Estimates, from a fitted model

For each compound: ML-estimated high-frequency dielectric constant; ML-estimated volume per atom [Å³]; ML-estimated static dielectric constant
PtI2: 7.9 32 8
PF3: 1.89 17.5 5.1
Zn8Sr(BN2)6: 4.13 11.8 11
Li4Mg3Br10: 3.13 24 10
SrC5O5: 2.81 13.5 4.6
Mg0.15Be0.85Te [F-43m, No. 216]: 6.5 24 8
Cs9Tb2Cl15: 2.53 38 6.7
InRuS: 14.4 18.2 26